Machine-learning estimates, not calculations

At the surrogate r²SCAN+rVV10 level, a film of TaB₂(101̄2) on Mo₂N(001) shows a work of separation W_sep of 4.53 J/m^2.

At the surrogate r²SCAN+rVV10 level, Fm-3m LaH2(111) on I-42d AgGaSe2(110) (remark: this method failed a lab check: work of separation) shows a work of separation W_sep of 1.51 J/m^2.

According to surrogate r²SCAN+rVV10, a film of Ag₃Sn(021) on RuSb₂(010) (remark: this method failed a lab check: work of separation) has a work of separation W_sep of 1.33 J/m^2.

According to surrogate r²SCAN+rVV10, a film of NiGe(001) on YSi(111) has a work of separation W_sep of 2.21 J/m^2.

According to surrogate r²SCAN+rVV10, a film of AlAs(110) on BiInO₃(100) has a work of separation W_sep of 1.87 J/m^2.

At the surrogate r²SCAN+rVV10 level, a film of Hf₂Si(001) on Au(100) shows a work of separation W_sep of 4.46 J/m^2.

According to surrogate r²SCAN+rVV10, P63/mmc BN(0001) on P-6c2 BaTiSi3O9(0001) has a work of separation W_sep of 0.41 J/m^2.

At the surrogate r²SCAN+rVV10 level, a film of HfO₂(010) (Pbca) on SrCl₂(110) shows a work of separation W_sep of 0.91 J/m^2.

According to surrogate r²SCAN+rVV10, a film of Ir(110) on NiGe(001) has a work of separation W_sep of 3.95 J/m^2.

According to surrogate r²SCAN+rVV10, a film of TiB₂(101̄1) on CuGaSe₂(101) (remark: this method failed a lab check: work of separation) has a work of separation W_sep of 1.66 J/m^2.

According to surrogate r²SCAN+rVV10, a film of K(110) on Co₂Si(100) has a work of separation W_sep of 1.28 J/m^2.

At the surrogate r²SCAN+rVV10 level, a film of TmIn₃(110) on YCrO₃(001) (remark: this method failed a lab check: work of separation) shows a work of separation W_sep of 1.84 J/m^2.

At the surrogate r²SCAN+rVV10 level, Au(111) on HfSi(111) (FeB structure) (remark: this method has passed no lab check, and failed one on pairs that react) shows a work of separation W_sep of 2.78 J/m^2.

According to surrogate r²SCAN+rVV10, a film of Zr₅Al₃C(0001) on Pt(100) has a work of separation W_sep of 5.6 J/m^2.

According to surrogate r²SCAN+rVV10, a film of Fe₃C(110) on PbSe(100) (remark: this method failed a lab check: work of separation) has a work of separation W_sep of 1.51 J/m^2.

According to surrogate r²SCAN+rVV10, a film of Sr₃V₂O₈(0001) on GaS(0001) has a work of separation W_sep of 0.3 J/m^2.